* Hf2TiAg (P4/mmm): ML-r²SCAN ρ × λ (best axis) 15.3 ×10⁻¹⁶ Ω m²
* InFeV (Pnma): ML-r²SCAN ρ × λ (best axis) 17.7 ×10⁻¹⁶ Ω m²
* AlPd2Te (P4/nmm): ML-r²SCAN ρ × λ (best axis) 12.6 ×10⁻¹⁶ Ω m²
* ScMg4Ag3In2 (P4/mmm): ML-r²SCAN ρ × λ (best axis) 12.6 ×10⁻¹⁶ Ω m²
* AuBaLa (P-6m2): ML-r²SCAN ρ × λ (best axis) 21.6 ×10⁻¹⁶ Ω m²
* ScPt2Al4 (Pnma): ML-r²SCAN ρ × λ (best axis) 8.9 ×10⁻¹⁶ Ω m²
* Ru4Cu2Ca3 (C2/m): ML-r²SCAN ρ × λ (best axis) 10.4 ×10⁻¹⁶ Ω m²
* Al3ZnSr4 (Pmm2): ML-r²SCAN ρ × λ (best axis) 15.7 ×10⁻¹⁶ Ω m²
* Al4CuPd2Y (R-3m): ML-r²SCAN ρ × λ (best axis) 10.5 ×10⁻¹⁶ Ω m²
* Pd2Ni3Cu2Th (P6/mmm): ML-r²SCAN ρ × λ (best axis) 13.5 ×10⁻¹⁶ Ω m²
* Co3In3Al16Mg3 (Fmmm): ML-r²SCAN ρ × λ (best axis) 14.5 ×10⁻¹⁶ Ω m²
* MoNb3Ta6 (P21/m): ML-r²SCAN ρ × λ (best axis) 6.62 ×10⁻¹⁶ Ω m²
* Pt2GeP (P21/m): ML-r²SCAN ρ × λ (best axis) 14.3 ×10⁻¹⁶ Ω m²
* Cu3P8HPdPt (C2/m): ML-r2SCAN+rVV10 ρ × λ (best axis) 28.6 ×10⁻¹⁶ Ω m²
* AuRu12Ir6Zr15Mg2 (Immm): ML-r²SCAN ρ × λ (best axis) 19.1 ×10⁻¹⁶ Ω m²
* AuTi3Sr (P21/m): ML-r²SCAN ρ × λ (best axis) 23.6 ×10⁻¹⁶ Ω m²